Estimates, from a fitted model

For each compound: ML-estimated c-axis length [ångströms]; ML-estimated bulk modulus [GPa]; ML-estimated rigidity modulus [GPa]; ML-estimated hardness [GPa]
TmNi4Pt (P6/mmm) 4.287 170 75 5.3
NdSr0.15Pt1.85Ge2 (P4/nmm) 9.82 130 31.8 5.1
ClNd₅Y₃ (P6₃/mcm) 9.02 39 19.4 1.2
tetragonal CaTl<sub>0.01</sub>Co<sub>0.624</sub>Ni<sub>1.266</sub>As<sub>1.99</sub> (I4/mmm, #139) 10.76 70 39.2 3.9
rhombohedral CaSnF<sub>6</sub> (R-3m, #166) 13.24 20 15.2 1.8
YBrO (P4/nmm) 7.96 44 27.6 2.9
tetragonal Y<sub>2</sub>Ti<sub>2</sub>S<sub>2</sub>Se<sub>5</sub> (I4/mmm, #139) 12.40 56 28.9 2.3
GdMnIn5 (P4/mmm) 9.21 63 33.4 1.7
tetragonal Ba<sub>0.11</sub>Mn<sub>0.89</sub>NiF<sub>4</sub> (P4/nmm, #129) 6.04 90 35.2 2.8
hexagonal Gd<sub>3</sub>N<sub>6</sub>Ni<sub>2</sub> (P6<sub>3</sub>/m, #176) 7.50 150 78 9
tetragonal Ag<sub>0.2</sub>Cu<sub>0.7125</sub>InLi<sub>0.0375</sub>Te<sub>2</sub> (I-42d, #122) 13.27 40 17.7 1.7
tetragonal AgPPt<sub>5</sub> (P4/mmm, #123) 6.80 220 58 3.1
rhombohedral LuBr<sub>3</sub> (lutetium bromide) (R-3, #148) 16.75 16 9.3 0.77
V2P0.2CS0.8 (P63/mmc) 12.02 190 110 9
trigonal CsK<sub>2</sub>NdP<sub>2</sub>O<sub>8</sub> (P-3m1, #164) 8.86 51 27.7 3.2
Mn0.7Co0.3NiC (P63/mmc) 8.60 180 83 7.6
trigonal Cu<sub>3</sub>CaNb<sub>2</sub>O<sub>9</sub> (P-3m1, #164) 9.14 100 48.5 7.4
GdHfGe (I4/mmm) 9.92 80 50 4.1
As6Ba2CeTa2 (I4/mmm) 12.55 61 33.6 4.4
trigonal Ba<sub>3</sub>Ta<sub>2</sub>CuO<sub>9</sub> (P-3m1, #164) 7.05 140 72 10
tetragonal Pr<sub>5</sub>Nb<sub>4</sub>Cl<sub>4</sub> (I4/mcm, #140) 14.71 62 26.4 2.6
tetragonal YbAl<sub>0.1</sub>Ge<sub>1.9</sub>Ru<sub>2</sub> (I4/mmm, #139) 9.91 140 51 6.4
MnGeF6 (R-3) 14.21 18 24.3 2.7
NdRu₄Si₄ (I4₁/acd) 10.26 180 93 11